Formula & Space group & Functional & Phonon free energy F$_{ph}$(100 K) [meV per atom] \\
\hline
F$_{7}$KrSb & P2$_{1}$/c, No. 14 & ML-r²SCAN+rVV10 & 47.6 \\
SbSiTe3 & C2/m, monoclinic & ML-r²SCAN+rVV10 & 15.9 \\
Cl$_{5}$Cs$_{2}$HfI & I4mm, No. 107 & ML-r²SCAN+rVV10 & 13.1 \\
SrMgSeS & R3m & ML-r²SCAN+rVV10 & 26.8 \\